# A fitted model's guesses for possibly hypothetical materials (not first-principles results)

La4C3 (I-43d) | ML-r2SCAN meta-GGA | vibrational Helmholtz free energy at 100 K 29.6 meV/atom
Mo2O(PO4)2 (Cmce) | ML-r²SCAN+U | vibrational Helmholtz free energy at 100 K 89.4 meV/atom
BaAg13 (Fm-3c) | ML-r2SCAN meta-GGA | vibrational Helmholtz free energy at 100 K 9.9 meV/atom
TaNiAl (F-43m) | ML-r2SCAN meta-GGA | vibrational Helmholtz free energy at 100 K 41.0 meV/atom
NaInMo2O8 (P2/c) | ML-r2SCAN meta-GGA | vibrational Helmholtz free energy at 100 K 68.2 meV/atom
BiDyF6 (R-3) | ML-r2SCAN meta-GGA | vibrational Helmholtz free energy at 100 K 31.6 meV/atom
Mn12Sn3GeS32 (P63mc) | ML-r²SCAN+U | vibrational Helmholtz free energy at 100 K 41.1 meV/atom
Ag3BiO7 (P-1) | ML-r2SCAN meta-GGA | vibrational Helmholtz free energy at 100 K 54.3 meV/atom
WMoC2 (R3m) | ML-r2SCAN meta-GGA | vibrational Helmholtz free energy at 100 K 80.1 meV/atom
CuRh(PO4)2 (C2/m) | ML-r2SCAN meta-GGA | vibrational Helmholtz free energy at 100 K 88.2 meV/atom
CdGa4P4Te (R3m) | ML-r²SCAN+rVV10 | vibrational Helmholtz free energy at 100 K 35.3 meV/atom
CaHf2RhO6 (P21/c) | ML-r2SCAN meta-GGA | vibrational Helmholtz free energy at 100 K 60.1 meV/atom
Sn(H2PO4)(PO4) (P21/c) | ML-r²SCAN+rVV10 | vibrational Helmholtz free energy at 100 K 126.4 meV/atom
Cs2KB3Te2Se4 (P3m1) | ML-r2SCAN meta-GGA | vibrational Helmholtz free energy at 100 K 31.6 meV/atom
Ca5NiO6 (C2/m) | ML-r²SCAN+U | vibrational Helmholtz free energy at 100 K 54.3 meV/atom
BaTaF7 (P21/m) | ML-r2SCAN meta-GGA | vibrational Helmholtz free energy at 100 K 47.5 meV/atom
C8H4CuP4VS4 (P42/mmc) | ML-r²SCAN+rVV10 | vibrational Helmholtz free energy at 100 K 132.7 meV/atom
BaSrAuN (Cmcm) | ML-r²SCAN+rVV10 | vibrational Helmholtz free energy at 100 K 17.0 meV/atom
Al2Ga2B3N7 (Imm2) | ML-r2SCAN meta-GGA | vibrational Helmholtz free energy at 100 K 110.6 meV/atom
OsVO4 (I41md) | ML-r2SCAN meta-GGA | vibrational Helmholtz free energy at 100 K 73.6 meV/atom
V3Pt4Ge2 (P-62m) | ML-r2SCAN meta-GGA | vibrational Helmholtz free energy at 100 K 24.3 meV/atom
CuAu2PS4 (P1) | ML-r²SCAN+rVV10 | vibrational Helmholtz free energy at 100 K 33.0 meV/atom
CaDy3Ni19B8 (R-3m) | ML-r2SCAN meta-GGA | vibrational Helmholtz free energy at 100 K 48.8 meV/atom
CuAlAs4 (P41) | ML-r²SCAN+rVV10 | vibrational Helmholtz free energy at 100 K 31.3 meV/atom
Eu4Ge2P3N (Cmce) | ML-r2SCAN meta-GGA | vibrational Helmholtz free energy at 100 K 27.6 meV/atom
BaSrSc2Cr4O16 (P-3m1) | ML-r²SCAN+U | vibrational Helmholtz free energy at 100 K 67.1 meV/atom
Zn3Ga14Mo4Ir2 (Pnma) | ML-r2SCAN meta-GGA | vibrational Helmholtz free energy at 100 K 27.0 meV/atom
Rb2Ce2MgSe6 (C2/m) | ML-r²SCAN+rVV10 | vibrational Helmholtz free energy at 100 K 14.9 meV/atom
AgIr3 (Pm-3m) | ML-r2SCAN meta-GGA | vibrational Helmholtz free energy at 100 K 18.9 meV/atom
LiCdP (F-43m) | ML-r²SCAN+rVV10 | vibrational Helmholtz free energy at 100 K 35.9 meV/atom
P2S2Se (R3m) | ML-r²SCAN+rVV10 | vibrational Helmholtz free energy at 100 K 37.1 meV/atom
CaTi2O5 (P-1) | ML-r2SCAN meta-GGA | vibrational Helmholtz free energy at 100 K 69.6 meV/atom